Estimates, from a fitted model

ML-estimated bulk modulus [GPa]:
rhombohedral InSiS3 (R-3), 37.0
Na0.52Ca0.48Mg0.46Ti0.54Si2O6, 110
HfAl1.4Zn1.6, 108
Ti-Cu-Ni-Sn compound TiCu0.94Ni0.06Sn, 104
Zn2Pb3S8, 35.8
trigonal tantalum titanium oxide Ta2Ti4O9 (P-3c1), 187
Mn(ClO3)2, 15.0
CdHg2C4N4, 17.0
hafnium phosphide Hf5P6, 141
Y4In2Fe2CoCu4, 89
LaCo3Pd12, 168
Rb2Ca(CO3)2, 45.4
Rb2Ca(CS3)2, 17.7
barium rhenium chromium oxide Ba2ReCrO6, 160
cerium cobalt iodide CeCo4I12, 13.4
chromium zinc oxide CrZnO4, 77
BiN3(BO3)4, 30.1
KFeCl3O9, 23.6
ZnO3Ni, 165
thulium phosphide TmP2, 90
Si(Mo3Se4)2, 53
rubidium strontium bromide Rb4SrBr6, 14.6
nickel carbide Ni2C2, 222
ruthenium zirconium carbide Ru0.9Zr0.1C, 294